# A fitted model's guesses (not calculations)

PdMo2Te4Mg2 (R3m, No. 160) by ML-r²SCAN+rVV10 => longitudinal sound speed 3.63 km/s
La3HfRu2 (P4/mmm, No. 123) by ML-r2SCAN => longitudinal sound speed 3.38 km/s
Pd2OZn (Fm-3m, No. 225) by ML-r2SCAN => longitudinal sound speed 4.74 km/s
Y3Co2B2O3 (C2, No. 5) by ML-r2SCAN => longitudinal sound speed 6.60 km/s
SbPd6In (P4/mmm) by ML-r2SCAN => longitudinal sound speed 4.57 km/s
Ba6Au2Ga (Fmmm, No. 69) by ML-r²SCAN+rVV10 => longitudinal sound speed 2.31 km/s
Zr2Ti3Co5Ge10 (Pmm2, No. 25) by ML-r2SCAN => longitudinal sound speed 5.96 km/s
Co2AlSi (Fm-3m, No. 225) by ML-r2SCAN => longitudinal sound speed 7.63 km/s
Ca24MgRu15Rh3Au2 (I-4, No. 82) by ML-r2SCAN => longitudinal sound speed 4.21 km/s
SrIrCd (Pnma, No. 62) by ML-r2SCAN => longitudinal sound speed 3.49 km/s
antimony trisulfide (Sb2S3) (P2_1/m, No. 11) by ML-r²SCAN+rVV10 => longitudinal sound speed 3.30 km/s
BiAuO3 (Pnma, No. 62) by ML-r2SCAN => longitudinal sound speed 3.28 km/s
BaRu2P2 (I4/mmm) by ML-r2SCAN => longitudinal sound speed 5.02 km/s
Ba2AgSn2 (C2/m, No. 12) by ML-r2SCAN => longitudinal sound speed 3.16 km/s
Ca5AgGa4 (P4/mmm, No. 123) by ML-r2SCAN => longitudinal sound speed 4.30 km/s
HfOsPb (P1, No. 1) by ML-r2SCAN => longitudinal sound speed 3.49 km/s
RbEr3AsS (R-3, No. 148) by ML-r2SCAN => longitudinal sound speed 3.29 km/s
Gd4Mg5O10 (Pmmn, No. 59) by ML-r2SCAN => longitudinal sound speed 6.21 km/s
NpRh2Ge2 (I4/mmm, No. 139) by ML-r2SCAN => longitudinal sound speed 4.61 km/s
MnZn6SnO8 (I4/mcm, No. 140) by ML-r²SCAN+U => longitudinal sound speed 5.66 km/s
Ba2MgIrO6 (P2_1/c, No. 14) by ML-r²SCAN+U => longitudinal sound speed 5.49 km/s
KYbSb2SeS2 (I-4m2) by ML-r²SCAN+rVV10 => longitudinal sound speed 3.47 km/s
RbZr2(TaO4)3 (R-3, No. 148) by ML-r2SCAN => longitudinal sound speed 4.75 km/s
LaCu2In2 (R32) by ML-r²SCAN+rVV10 => longitudinal sound speed 3.84 km/s
La2YPt3Nb4 (P-4m2, No. 115) by ML-r2SCAN => longitudinal sound speed 4.17 km/s
LaCsTe3 (P2_1/m, No. 11) by ML-r²SCAN+rVV10 => longitudinal sound speed 2.64 km/s
Mg2IrGa (P6_3/mmc, No. 194) by ML-r2SCAN => longitudinal sound speed 4.62 km/s
Ni2RhPt3 (Pmm2) by ML-r2SCAN => longitudinal sound speed 4.73 km/s
Au5Ga3 (I4/mcm, No. 140) by ML-r2SCAN => longitudinal sound speed 3.09 km/s
Ca3Sc4Au4 (Immm, No. 71) by ML-r2SCAN => longitudinal sound speed 3.62 km/s
NiInGa (P42/mmc) by ML-r2SCAN => longitudinal sound speed 4.66 km/s
Li5RuO4 (C2/m, No. 12) by ML-r2SCAN => longitudinal sound speed 6.89 km/s